Predictions of a model fitted to DFT for real and hypothetical materials (not calculations)

ML-r2SCAN predicts that intermetallic LaMgSn (P63/mmc, no. 194) has an estimated band gap of 0.00 eV. ML-r2SCAN predicts that Ca4IrSi3 (calcium iridium silicide) (Pmm2, no. 25) has an E_form of -0.59 eV atom⁻¹. ML-HSE06 gives AuCs5O2Te (P4/mmm, no. 123) an estimated band gap of 2.05 eV. ML-r2SCAN+rVV10 with HSE06 band edges gives monoclinic zirconium tritelluride (001)/cubic titanium nickel tin (100) (remark: this method failed a lab check) a barrier height ΦBn of 0.11 eV.